| Compound | Symmetry | Functional | Threshold energy for direct absorption of 1 per micrometer [eV] |
|---|---|---|---|
| CsK3AsO6 | R-3c | ML-r2SCAN shifted to the HSE06 gap | 2.56 |
| Al2GaTlCl8 | P-3 | ML-r2SCAN+rVV10 shifted to the HSE06 gap | 5.47 |
| PbNiP2O7 | C2 | ML-r2SCAN+U shifted to the HSE06 gap | 5.23 |
| La2AuInSe4 | Cmcm | ML-r2SCAN+rVV10 shifted to the HSE06 gap | 1.71 |
| Cs2GeBr4 | P4/mmm | ML-r2SCAN+rVV10 shifted to the HSE06 gap | 2.14 |
| CaLaAs2 | P-62m | ML-r2SCAN+rVV10 shifted to the HSE06 gap | 1.37 |
| SnAgLaS3 | Pc | ML-r2SCAN shifted to the HSE06 gap | 2.22 |
| Ge11H9CeSe2O7 | P-1 | ML-r2SCAN+rVV10 shifted to the HSE06 gap | 2.94 |
| RaHfO3 | Imma | ML-r2SCAN shifted to the HSE06 gap | 5.40 |
| TiRbCsF6 | P312 | ML-r2SCAN shifted to the HSE06 gap | 7.30 |
| Zn2NiMoO6 | P21/c | ML-r2SCAN+U shifted to the HSE06 gap | 2.86 |
| IrLiRb3O4 | C2/c | ML-r2SCAN shifted to the HSE06 gap | 2.65 |
| Y2Cu2Se5 | C2/m | ML-r2SCAN shifted to the HSE06 gap | 1.02 |
| KNiO | I4/mmm | ML-r2SCAN shifted to the HSE06 gap | 2.49 |
| NpLuO4 | P4/mmm | ML-r2SCAN shifted to the HSE06 gap | 2.40 |
| Mn3LaLi4O8 | C2/m | ML-r2SCAN+U shifted to the HSE06 gap | 3.32 |
| IrZnMgLiO6 | R3 | ML-r2SCAN shifted to the HSE06 gap | 1.23 |
| Co2H8AuBrN4S2 | C2/c | ML-r2SCAN+rVV10 shifted to the HSE06 gap | 3.12 |
| Al2ScCu3O6 | P6_3/mcm | ML-r2SCAN shifted to the HSE06 gap | 3.77 |
| HgMg4S5 | R-3m | ML-r2SCAN+rVV10 shifted to the HSE06 gap | 2.50 |
| RbKSiO3 | Ama2 | ML-r2SCAN+U shifted to the HSE06 gap | 6.45 |
| Au6GaAlO12 | P-1 | ML-r2SCAN+rVV10 shifted to the HSE06 gap | 2.83 |
| Sc15Na3K2O25 | C2/m | ML-r2SCAN shifted to the HSE06 gap | 5.84 |
| SnCa3Te4 | P4/mmm | ML-r2SCAN shifted to the HSE06 gap + SOC | 0.63 |
| ZnBa2Br6 | P2_1/c | ML-r2SCAN+rVV10 shifted to the HSE06 gap | 5.18 |
| Sr3NiF6 | P21/c | ML-r2SCAN+U shifted to the HSE06 gap | 4.79 |
| NpZn2ZrO2Te2 | P4mm | ML-r2SCAN shifted to the HSE06 gap | 1.21 |
| MgLi2Si | P6_3/mmc | ML-r2SCAN shifted to the HSE06 gap | 1.53 |
| Ag4TlKSe3 | C2/m | ML-r2SCAN shifted to the HSE06 gap | 1.04 |
| In2SrBa2As4 | C2/m | ML-r2SCAN+rVV10 shifted to the HSE06 gap | 0.88 |
| Si2MnTaO6 | P1 | ML-r2SCAN+U shifted to the HSE06 gap | 2.07 |
| LuNaS4 | P4/nbm | ML-r2SCAN+rVV10 shifted to the HSE06 gap | 3.20 |